amorphous Hf37Nb25Te21Ti17 oxide / ML-r2SCAN+rVV10 (remark: a learned potential made the glass) / Young's modulus: 92 GPa
melt-quenched amorphous MgO–Al₂O₃–ZnO–Ga₂O₃ (66.3 mol% MgO, 9.3 mol% Al₂O₃, 17.4 mol% ZnO, 7 mol% Ga₂O₃) / ML-r2SCAN+rVV10 (remark: a learned potential made the glass) / Young's modulus: 119 GPa
melt-quenched amorphous Al₀.₇₃Ba₀.₂₇O₀.₅₅N₀.₅₅ / ML-r2SCAN+rVV10 (remark: a learned potential made the glass) / Young's modulus: 106 GPa
melt-quenched amorphous Si₀.₄La₀.₃₉Zr₀.₂₁O₁.₅₂N₀.₁₉ / ML-r2SCAN+rVV10 (remark: a learned potential made the glass) / Young's modulus: 90 GPa
melt-quenched amorphous Ge₀.₇₇La₀.₂₃O₀.₄N₀.₉₉ / ML-r2SCAN+rVV10 (remark: a learned potential made the glass) / Young's modulus: 106 GPa
a-Ni₄₉Fe₃₀B₂₁ (at.%) / ML-DFT (r2SCAN) (remark: a learned potential made the glass; the modulus is about 15% above a fully relaxed glass's) / Young's modulus: 149 GPa
amorphous Ba70Al17La13 oxide / ML-r2SCAN+rVV10 (remark: a learned potential made the glass) / Young's modulus: 46.5 GPa
melt-quenched amorphous Y₀.₉₄B₀.₀₆O₀.₃₃N₀.₇₈ / ML-r2SCAN+rVV10 (remark: a learned potential made the glass) / Young's modulus: 101 GPa
melt-quenched amorphous Al₂O₃–ZrO₂–Ga₂O₃–Ta₂O₅ (41.9 mol% Al₂O₃, 38.7 mol% ZrO₂, 13.7 mol% Ga₂O₃, 5.6 mol% Ta₂O₅) / ML-r2SCAN+rVV10 (remark: a learned potential made the glass) / Young's modulus: 138 GPa
melt-quenched amorphous B₂O₃–Al₂O₃–SrO–TiO₂ (43.9 mol% B₂O₃, 18.7 mol% Al₂O₃, 21.1 mol% SrO, 16.3 mol% TiO₂) / ML-r2SCAN+rVV10 (remark: a learned potential made the glass) / Young's modulus: 59 GPa
amorphous Sb24Si22Se48Te6 / ML-r2SCAN+rVV10 (remark: a learned potential made the glass) / Young's modulus: 17.1 GPa
melt-quenched amorphous TeO₂–Nb₂O₅ (91.9 mol% TeO₂, 8.1 mol% Nb₂O₅) / ML-r2SCAN+rVV10 (remark: a learned potential made the glass) / Young's modulus: 50.0 GPa
a-Ta₈₆Cu₁₄ (at.%) / ML-DFT (r2SCAN) (remark: a learned potential made the glass; the modulus is about 15% above a fully relaxed glass's) / Young's modulus: 134 GPa
amorphous Zn35As34Sc31 oxide / ML-r2SCAN+rVV10 (remark: a learned potential made the glass) / Young's modulus: 90 GPa
amorphous Fe62Ni22Zr8P8 / ML-DFT (r2SCAN) (remark: a learned potential made the glass; the modulus is about 15% above a fully relaxed glass's) / Young's modulus: 134 GPa
melt-quenched amorphous Al₂O₃–B₂O₃ (66 mol% Al₂O₃, 34 mol% B₂O₃) / ML-r2SCAN+rVV10 (remark: a learned potential made the glass) / Young's modulus: 119 GPa
amorphous La61Al26Si13 oxide / ML-r2SCAN+rVV10 (remark: a learned potential made the glass) / Young's modulus: 85 GPa
melt-quenched amorphous B₂O₃–Ga₂O₃ (85 mol% B₂O₃, 15 mol% Ga₂O₃) / ML-r2SCAN+rVV10 (remark: a learned potential made the glass) / Young's modulus: 37.3 GPa
amorphous Zr78Nb17Te5 oxide / ML-r2SCAN+rVV10 (remark: a learned potential made the glass) / Young's modulus: 124 GPa
melt-quenched amorphous Si₂₁Te₅₉Se₂₀ (at.%) / ML-r2SCAN+rVV10 (remark: a learned potential made the glass) / Young's modulus: 15.2 GPa
melt-quenched amorphous ZnO–GeO₂–In₂O₃–SnO₂ (64.9 mol% ZnO, 24.5 mol% GeO₂, 6.4 mol% In₂O₃, 4.3 mol% SnO₂) / ML-r2SCAN+rVV10 (remark: a learned potential made the glass) / Young's modulus: 91 GPa
melt-quenched amorphous B₂₃H₃₅N₂₀Si₂₂ (2.153 g/cc) / ML-r2SCAN+rVV10 (remark: a learned potential made the glass) / Young's modulus: 119 GPa
melt-quenched amorphous Ge₂₂Sb₃₀Te₂₁Se₂₇ (at.%) / ML-r2SCAN+rVV10 (remark: a learned potential made the glass) / Young's modulus: 24.5 GPa
melt-quenched amorphous La₀.₇₆Y₀.₁Al₀.₁Hf₀.₀₄O₀.₈₉N₀.₄₂ / ML-r2SCAN+rVV10 (remark: a learned potential made the glass) / Young's modulus: 78 GPa